In place of calculations or measurements, all entries below give a machine-learned model's estimate of what the named method would yield. Some random noise has been added.

Surrogate r2SCAN meta-GGA interfacial segregation energy (energy at the preferred interface site, taking the semiconductor interior as zero) for Fe at an interstitial site at the plane of contact between NiAs (NiAs type) and Ge(100) (remark: an idealized interface): -3.15 eV.
Using surrogate HSE06 hybrid DFT, we find that the Eb for neutral defects (isolated defects minus complex) for a complex of an aluminum substitutional and an arsenic substitutional in Ge is 1.72 eV.
Property: work of adhesion (energy per area to part the interface into relaxed surfaces, leaving the impurity where the energy is lower); system: a layer of Pd(111) on a substrate of C-terminated WC(0001) (tungsten carbide type) with an amount of C equivalent to 0.38 ML sandwiched between them (remark: not checked against measurements); surrogate r2SCAN meta-GGA value: 1.97 J/m2.
System: Bi on Ge's site next to interstitial Cr in zinc-blende SiGe (F-43m, an ordered alloy); functional: surrogate HSE06 hybrid DFT; Eb (neutral pair from neutral constituents, positive means attraction): 0.0 eV.
Within the surrogate r2SCAN meta-GGA approximation, the best-site segregation energy (interface minus semiconductor interior) for O at an interstitial site in the interfacial region of ZrGe2 (C49)/SiGe(110) (remark: an idealized interface) takes the value -1.25 eV.
